Surrogate-model predictions

## InP (F-43m), Ru migration by the interstitial mechanism, zinc-blende, charge +2
ML-predicted r2SCAN meta-GGA results
migration barrier: 1.29 eV

## TaC (Fm-3m), Br migration by the vacancy mechanism, rock-salt, on Ta's site, paired with a vacancy of Ta
ML-estimated r2SCAN meta-GGA results
migration barrier: 4.16 eV

## Al2O3 (R-3c), As migration by the interstitial mechanism, corundum, charge 0
ML-predicted HSE06 hybrid DFT results
migration barrier: 1.54 eV

## wurtzite AlN, platinum interstitial migration, q=+2
ML-predicted r2SCAN meta-GGA results
migration barrier: 1.67 eV

## bixbyite In₂O₃, carbon–vacancy pair moving on the oxygen sublattice, q=+2
estimated r2SCAN meta-GGA results
migration barrier: 1.75 eV

## α-quartz SiO₂, antimony interstitial migration, q=0
ML-r2SCAN meta-GGA results
migration barrier: 0.67 eV

## hexagonal La₂O₃, gallium interstitial migration, q=-1
ML-HSE06 hybrid DFT results
migration barrier: 0.84 eV

## GaN (P63mc), Mn migration by the interstitial mechanism, wurtzite, charge +1
ML-HSE06 hybrid DFT results
migration barrier: 1.18 eV

## Y2O3 (Ia-3), Nb migration by the interstitial mechanism, bixbyite, charge +3
estimated r2SCAN meta-GGA results
migration barrier: 2.12 eV

## ZrO2 (P21/c), Mn migration by the interstitial mechanism, monoclinic, charge +1
ML-HSE06 hybrid DFT results
migration barrier: 2.85 eV

## Cu2O (Pn-3m), Cr migration by the interstitial mechanism, cuprite, charge +2
ML-HSE06 hybrid DFT results
migration barrier: 0.8 eV

## wurtzite ZnO, niobium interstitial migration, q=+4
ML-HSE06 hybrid DFT results
migration barrier: 1.44 eV

## rutile TiO₂, rhenium–vacancy pair moving on the titanium sublattice, q=-1
estimated HSE06 hybrid DFT results
migration barrier: 2.54 eV

## SnO (P4/nmm), Pd migration by the interstitial mechanism, tetragonal, charge +2
ML-HSE06 hybrid DFT results
migration barrier: 0.93 eV

## fcc Ni, arsenic–vacancy pair moving on the nickel sublattice
ML-r2SCAN meta-GGA results
migration barrier: 1.23 eV

## zinc-blende GaAs, oxygen interstitial migration, q=-2
ML-r2SCAN meta-GGA results
migration barrier: 1.79 eV